A fitted model's guesses for possibly hypothetical materials:

Within ML-r2SCAN+rVV10 with HSE06 band edges, a NdSe (100) (Fm-3m) contact to BP (100) (F-43m) (remark: this method failed a lab check; 4f levels left out) is found to have an electron barrier of 1.38 eV.

Within ML-r2SCAN+rVV10 with HSE06 band edges, a Sc₃InN (111) (Pm-3m) contact to Y₂Ti₂O₇ (100) (Fd-3m) (remark: this method failed a lab check) is found to have an electron barrier of 0.47 eV.

a MoB (001) (I4₁/amd) contact to CaCN₂ (01-12) (R-3m) was studied in ML-r2SCAN+rVV10 with HSE06 band edges (remark: this method failed a lab check), where its electron barrier equals 2.52 eV.

I4/mmm HfH2(101) on P2/c YTaO4(001) was studied in ML-r2SCAN+rVV10 with HSE06 band edges (remark: this method failed a lab check), where its electron barrier equals 0.97 eV.

a V₃Ge (100) (Pm-3n) contact to BiFeO₃ (11-20) (R3c) was studied in ML-r2SCAN+rVV10 with HSE06 band edges (remark: this method failed a lab check), where its electron barrier equals 1.05 eV.

a MoSi₂ (001) (I4/mmm) contact to CaO (100) (Fm-3m), lattice match 2 was studied in ML-r2SCAN+rVV10 with HSE06 band edges (remark: this method failed a lab check), where its electron barrier equals 2.23 eV.

Within ML-r2SCAN+rVV10 with HSE06 band edges, a BaPd (010) (Cmcm) contact to SiO₂ (001) (P4₁2₁2) (remark: this method failed a lab check) is found to have an electron barrier of 2.22 eV.

a Ti₂AlN (0001) (P6₃/mmc) contact to InAs (110) (F-43m) was studied in ML-r2SCAN+rVV10 with HSE06 band edges (remark: this method failed a lab check), where its electron barrier equals -0.49 eV.

Within ML-r2SCAN+rVV10 with HSE06 band edges, an AuSn (0001) (P6₃/mmc) contact to NaCl (100) (Fm-3m) (remark: this method failed a lab check) is found to have an electron barrier of 2.98 eV.

Within ML-r2SCAN+rVV10 with HSE06 band edges, P63/mmc Er(0001) on P63/mmc LiO(10-12) (remark: this method failed a lab check; 4f levels left out) is found to have an electron barrier of 1.28 eV.

Within ML-r2SCAN+rVV10 with HSE06 band edges, Pm-3m Ti3AlC(111) on I4/mmm Bi2O2Te(112) (remark: this method failed a lab check) is found to have an electron barrier of -0.57 eV.

a Ti₃AlN (110) (Pm-3m) contact to Ba₄Ta₂O₉ (0001) (P6₃/m) was studied in ML-r2SCAN+rVV10 with HSE06 band edges (remark: this method failed a lab check), where its electron barrier equals 0.90 eV.

Within ML-r2SCAN+rVV10 with HSE06 band edges, a TiSi₂ (001) (Fddd) contact to Nb₂O₅ (100) (C2/c) (remark: this method failed a lab check) is found to have an electron barrier of 0.40 eV.

Fm-3m Pt(111) on I-42d AgAlTe2(103), fit 4 was studied in ML-r2SCAN+rVV10 with HSE06 band edges (remark: this method failed a lab check), where its electron barrier equals 1.35 eV.

Within ML-r2SCAN+rVV10 with HSE06 band edges, Fd-3m YPt2(110) on R-3 CaSnF6(01-12) (remark: this method failed a lab check) is found to have an electron barrier of 0.68 eV.

P63/mmc V2AlC(0001) on Pnma Mg2SiO4(100) was studied in ML-r2SCAN+rVV10 with HSE06 band edges (remark: this method failed a lab check), where its electron barrier equals 1.98 eV.

Fm-3m Ni(100) on I-4 Cu2ZnSnS4(100) was studied in ML-r2SCAN+rVV10 with HSE06 band edges (remark: this method failed a lab check), where its electron barrier equals 0.68 eV.

Within ML-r2SCAN+rVV10 with HSE06 band edges, Fm-3m Pd(110) on C2/m In2Si2O7(110) (remark: this method failed a lab check) is found to have an electron barrier of 1.36 eV.

Within ML-r2SCAN+rVV10 with HSE06 band edges, a Rh₂P (111) (Fm-3m) contact to AlGaN₂ (100) (Pmc2₁) [wurtzite (11-20)] (remark: this method failed a lab check) is found to have an electron barrier of 2.25 eV.

a Cu (111) (Fm-3m) contact to MgTe₂ (100) (Pa-3) was studied in ML-r2SCAN+rVV10 with HSE06 band edges (remark: this method failed a lab check), where its electron barrier equals 0.99 eV.

Within ML-r2SCAN+rVV10 with HSE06 band edges, Im-3m Fe(110) on I4/mmm Ba4As2O(101) (remark: this method failed a lab check) is found to have an electron barrier of 0.04 eV.

P63/mmc Zr(10-10) on R-3m NaYS2(0001) was studied in ML-r2SCAN+rVV10 with HSE06 band edges (remark: this method failed a lab check), where its electron barrier equals 0.27 eV.

a TaAs (001) (I4₁md) contact to GaS (0001) (P6₃/mmc) was studied in ML-r2SCAN+rVV10 with HSE06 band edges (remark: this method failed a lab check), where its electron barrier equals 1.17 eV.

Pm-3m HfIr3(100) on P42/mnm MnO2(100) was studied in ML-r2SCAN+rVV10 with HSE06 band edges (remark: this method failed a lab check), where its electron barrier equals 0.20 eV.

Within ML-r2SCAN+rVV10 with HSE06 band edges, a CuAl₂ (101) (I4/mcm) contact to Ge (100) (Fd-3m) (remark: this method failed a lab check) is found to have an electron barrier of 0.63 eV.

a ScAl₃ (110) (Pm-3m) contact to BaTe₂ (100) (I4/mcm) was studied in ML-r2SCAN+rVV10 with HSE06 band edges (remark: this method failed a lab check), where its electron barrier equals 0.79 eV.

a TaSi₂ (10-10) (P6₄22) contact to ZrO₂ (11-1) (P2₁/c) was studied in ML-r2SCAN+rVV10 with HSE06 band edges (remark: this method failed a lab check), where its electron barrier equals 1.09 eV.

R-3m HgIn(10-14) on R-3m KSmS2(0001) was studied in ML-r2SCAN+rVV10 with HSE06 band edges (remark: this method failed a lab check; 4f levels left out), where its electron barrier equals 1.96 eV.

Within ML-r2SCAN+rVV10 with HSE06 band edges, a Nb₆C₅ (110) (C2/m) contact to TeO₂ (101) (P4₁2₁2) (remark: this method failed a lab check) is found to have an electron barrier of 1.55 eV.

Within ML-r2SCAN+rVV10 with HSE06 band edges, R-3m HgIn(10-14) on R-3m RbTbSe2(0001) (remark: this method failed a lab check; 4f levels left out) is found to have an electron barrier of 2.35 eV.

Within ML-r2SCAN+rVV10 with HSE06 band edges, a Co (100) (Fm-3m) contact to SrCN₂ (01-12) (R-3m) (remark: this method failed a lab check) is found to have an electron barrier of 1.71 eV.

Within ML-r2SCAN+rVV10 with HSE06 band edges, a Cu (100) (Fm-3m) contact to ZrSe₂ (0001) (P-3m1) (remark: this method failed a lab check) is found to have an electron barrier of 0.13 eV.